# Values estimated by a neural network (not simulated directly)

We ran ML-r²SCAN+rVV10 on Mg$_{2}$Hf(312) (space group I4/mcm) and found that its work function is 3.77 eV.

We ran ML-RPBE on the (103) surface of Ba2InTe3 (space group Immm) and found that its work function is 3.73 eV.

When the (10-11) surface of Sc3Ti3VMoN8 (space group R-3m) is calculated with ML-r2SCAN meta-GGA, the work function is 3.27 eV.

When Nb$_{3}$InO$_{6}$(100) (space group P2$_{1}$) is calculated with ML-r2SCAN meta-GGA, the work function is 4.39 eV.